Values estimated by a neural network for known or invented materials (not first-principles results)

Ca3BN3 (P4/mmm); ML-DFT-r2SCAN; ε_s 16.4
C7H8W4S (P21); ML-r²SCAN+rVV10; compression modulus 39.9 GPa
Ba2SrSn4Ge2O15 (Amm2); ML-DFT-HSE06 (remark: without LO-TO splitting); ω_max(Γ) 834 cm^-1
Al0.9375Ga0.0625As0.3125P0.25Sb0.4375–Ge heterointerface, coherently strained to (001)-oriented Si0.75Ge0.25; ML-HSE06 + SOC (remark: this method failed a lab check); band offset VBM(Al0.9375Ga0.0625As0.3125P0.25Sb0.4375) − VBM(Ge) -0.58 eV